Properties predicted by machine learning for possibly hypothetical materials.

Within ML-r2SCAN, MnMgY4 [P-1, #2] is found to have a formation energy of 0.02 eV per atom.
PbAu3 [Fm-3m, #225] was studied in ML-r2SCAN, where its formation energy equals 0.04 eV per atom.
Sc5Co [C2/m] was studied in ML-r2SCAN, where its formation energy equals -0.05 eV per atom.
Within ML-r2SCAN, AlGaCaS4 [Cmcm, #63] is found to have a formation energy of -1.39 eV per atom.
Within ML-r2SCAN, trisodium vanadate (Na3VO4) [P-1, #2] is found to have a formation energy of -2.34 eV per atom.
Within ML-r2SCAN, CrNi2Ti [F-43m, #216] is found to have a formation energy of -0.16 eV per atom.
Y5Sc2 [C2/c] was studied in ML-r2SCAN, where its formation energy equals 0.07 eV per atom.
Within ML-r2SCAN, MgCu4Ti3 [P4/mmm, #123] is found to have a formation energy of -0.09 eV per atom.
Sn3Ba4S [R-3m, #166] was studied in ML-r²SCAN+rVV10, where its formation energy equals -1.18 eV per atom.
Ru3Co2FeHf2 [P2/c, #13] was studied in ML-r2SCAN, where its formation energy equals -0.31 eV per atom.
Within ML-r²SCAN+rVV10, ZrMn2Se6 [P-3m1, #164] is found to have a formation energy of -0.95 eV per atom.
Within ML-r2SCAN, PtPdGe [P4/nmm, #129] is found to have a formation energy of -0.50 eV per atom.